Machine-learning estimates, not calculations

Task: estimate the ML-HSE06 result for the Mn interstitial in charge state +1 in bixbyite Y2O3.
Answer: migration energy 0.84 eV

Task: estimate the surrogate HSE06 result for a nearest-neighbor pair of interstitial Cu and an In atom occupying a C site in C (Fd-3m).
Answer: binding energy for In_C(0) + Cu_i(+1) → In_C–Cu_i(+1) 1.08 eV

Task: estimate the surrogate HSE06 result for the nearest-neighbour pair of the Cu_i defect and the V_O defect in Si2N2O (Cmc21).
Answer: binding energy associated with v_O(+1) + Cu_i(+1) → v_O–Cu_i(+2) 0.65 eV

Task: estimate the estimated r2SCAN result for Te on the O site paired with a O vacancy in the -2 charge state in θ-Al2O3.
Answer: migration barrier 4.54 eV

Q: What does ML-estimated HSE06 give for Ba on the Zr site next to a Li_Zr substitution in zircon, ZrSiO4?
A: The binding energy (positive if they attract) (Ba_Zr(0) + Li_Zr(-1) → Ba_Zr–Li_Zr(-1)) is 1.79 eV.

Q: What does ML-estimated HSE06 give for Re at a Zn site next to a Li atom at an interstitial site in wurtzite ZnO (P63mc) (remark: shallow levels aren't counted)?
A: The location of ε(+3/+2) above the valence band edge is 1.47 eV.

Task: estimate the ML-estimated HSE06 result for the Al_Ga-N_Ga pair in wurtzite GaN.
Answer: complex binding energy, Al_Ga(0) + N_Ga(+1) → Al_Ga–N_Ga(+1) 0.13 eV

Q: What does surrogate HSE06 give for mobile interstitial N with charge -1 in polar orthorhombic HfO2?
A: The long-range migration barrier is 1.03 eV.

Task: estimate the ML-HSE06 result for the nearest-neighbour configuration of interstitial Be and a single C atom replacing O in beta-Ga2O3 (C2/m).
Answer: fixed-charge binding energy (q = +6) -2.06 eV

Task: estimate the estimated HSE06 result for the Zn_Ge-N_i pair in rutile GeO2 (P42/mnm) (remark: shallow levels aren't counted).
Answer: -2/-3 ionization level above the VBM 3.69 eV

Task: estimate the surrogate HSE06 result for interstitial H immediately neighbouring a single F interstitial in cubic GaSb.
Answer: binding energy for E_F pinned at the conduction band's bottom 0.15 eV

Task: estimate the surrogate HSE06 result for the nearest-neighbour configuration of one C atom in an interstitial position and a single F atom replacing O in Cu2O (Pn-3m).
Answer: binding energy for F_O(-1) + C_i(0) → F_O–C_i(-1) 1.28 eV

Task: estimate the estimated HSE06 result for interstitial Ge atoms [+2] in wurtzite AlN.
Answer: diffusion barrier 1.08 eV

Q: What does ML-estimated HSE06 give for C at an As site next to an In_B substitution in cubic BAs (F-43m)?
A: The energy released by the reaction C_As(-1) + In_B(0) + h⁺ → C_As–In_B(0) is 0.79 eV.

Task: estimate the estimated HSE06 result for substitutional La on the Hf site directly beside one Ge atom in place of a host Zr atom in HfZrO4 (Pc) (an ordered alloy).
Answer: stabilization energy of the pair in Ge_Zr(+1) + La_Hf(0) → Ge_Zr–La_Hf(+1) 0.65 eV

Q: What does surrogate HSE06 give for aluminum at a boron site paired with an As_N substitution in cubic BN (remark: shallow levels aren't counted)?
A: The +1/0 level below the conduction band minimum is 4.6 eV.

Q: What does estimated HSE06 hybrid DFT give for a complex of substitutional lanthanum on the tungsten site and an interstitial vanadium atom in 2H-tungsten(IV) selenide?
A: The association energy for (La_W-vanadium_i)⁻¹ from La_W⁻² + vanadium_i⁺¹ (energy released on pairing) is 1.33 eV.

Q: What does ML-estimated r2SCAN give for interstitial S atoms in the +2 charge state in LiTaO3 (rhombohedral)?
A: The long-range migration barrier is 1.23 eV.

Task: estimate the ML-HSE06 result for Te migration by the vacancy mechanism in BeO (P63mc) (wurtzite, on O's site, paired with a vacancy of O, charge 0).
Answer: migration barrier 5.54 eV

Task: estimate the ML-predicted HSE06 result for As on Si's site next to F on Si's site in 4H-SiC.
Answer: energy lowering upon pairing, As_Si(+1) + F_Si(+1) → As_Si–F_Si(+2) 0.18 eV

Task: estimate the ML-estimated HSE06 result for Be substituting for In and interstitial Ni on neighbouring sites in bixbyite In2O3 (remark: shallow levels aren't counted).
Answer: position of the +2/+1 level above the VBM 0.25 eV

Q: What does ML-predicted HSE06 give for the N_Ge-Te_Ge pair in diamond-cubic Ge (Fd-3m)?
A: The binding energy (positive if they attract) (N_Ge(-1) + Te_Ge(+2) → N_Ge–Te_Ge(+1)) is 1.77 eV.

Task: estimate the ML-predicted HSE06 result for Li on La's site next to W on La's site in hexagonal La2O3.
Answer: binding energy (positive if they attract) (between neutral defects) 5.51 eV

Q: What does estimated r2SCAN give for Ar_int carrying total charge 0 in zinc-blende AlAs?
A: The energy barrier for diffusion (excluding formation) is 1.08 eV.

Task: estimate the surrogate HSE06 result for Si on Ga's site next to interstitial C in zinc-blende GaAs (remark: shallow levels aren't counted).
Answer: +1/0 ionization level above the VBM 0.68 eV

Q: What does ML-estimated HSE06 give for interstitially diffusing C carrying total charge 0 in CdTe (zinc-blende)?
A: The migration enthalpy is 0.92 eV.

Task: estimate the ML-estimated r2SCAN result for substitutional Ru on the Si sublattice diffusing with a Si vacancy in TiSi2 (C54).
Answer: migration energy 1.43 eV

Task: estimate the ML-predicted HSE06 result for Al on Ti's site next to S on O's site in anatase TiO2 (remark: shallow levels aren't counted).
Answer: E(+3/+1) − E_VBM 2.26 eV

Task: estimate the ML-estimated HSE06 result for a nearest-neighbor pair of a Cr_i interstitial and interstitial Cr in baddeleyite (ZrO2) (remark: shallow levels aren't counted).
Answer: 0/-1 level, VBM-referenced 4.9 eV

Q: What does ML-estimated HSE06 give for one Be atom in an interstitial position adjacent to P on the O sublattice in α-quartz SiO2 (P3221) (remark: shallow levels aren't counted)?
A: The +3/+2 ionization level above the VBM is 0.8 eV.

Q: What does ML-predicted HSE06 hybrid DFT give for copper at an interstitial site neighboring vanadium at a substitutional site in diamond cubic Si?
A: The binding energy (energy cost of separating the pair) for E_F at the VBM is 0.03 eV.

Q: What does ML-predicted r2SCAN give for interstitially diffusing Ru in charge state +2 in GaP (F-43m) (zinc-blende)?
A: The hopping barrier for long-range diffusion is 1.4 eV.